# A fitted model's guesses for possibly hypothetical materials

Calculations on Er2Ti3Sb3Ir2O15 (space group C2) with ML-r2SCAN+U and HSE06 yield a high-frequency dielectric constant ε∞ of 5.78. With ML-r2SCAN and r2SCAN+rVV10, we obtain for Ca3AsCl3 (space group P4bm) a high-frequency dielectric constant ε∞ of 4.15. Calculations on RbBa2GeO4F (space group I4/mcm) with ML-DFT (r2SCAN) yield a high-frequency dielectric constant ε∞ of 3.15. With ML-r2SCAN and r2SCAN+rVV10, we obtain for Bi2GeSe4 (space group R-3m) a high-frequency dielectric constant ε∞ of 20.2. Calculations on Ra3Cu2Fe2O5Se2 (space group Cm) with ML-r2SCAN and PBEsol+U yield a high-frequency dielectric constant ε∞ of 7.49. Calculations on Li4Ca(AsO3)2 (space group P1) with ML-DFT (r2SCAN) yield a high-frequency dielectric constant ε∞ of 3.16. Calculations on Ca9Mg3As6P2 (space group I-4) with ML-hybrid DFT (HSE06) yield a high-frequency dielectric constant ε∞ of 7.66. With ML-DFT (r2SCAN), we obtain for Ag3(AsF6)Cl2 (space group C2/m) a high-frequency dielectric constant ε∞ of 2.89.